A fitted model's guesses for possibly hypothetical materials (not first-principles results):

defect chalcopyrite ZnAl2Se4 was studied in ML-r2SCAN meta-GGA, where its static dielectric constant equals 8.